Rough figures, taken from calculations and perturbed at random

compound & case & theory & remark & result \\
\hline
monoclinic Ga2O3 & first-neighbour pair formed by the H_i defect and the C-on-O substitution & approximate HSE06 & - & energy gain upon C_O(-2) + H_i(+1) → C_O–H_i(-1) 2.38 eV \\
α-Al2O3 & C on O's site next to N on O's site & approximate HSE06 & - & energy released by the reaction C_O(+2) + N_O(0) → C_O–N_O(+2) 3.49 eV \\
monoclinic HfO2 & Ca_Hf-H_i complex & approximate HSE06 & the host may rearrange around Ca_Hf(0) & binding energy of the neutral pair 4.81 eV \\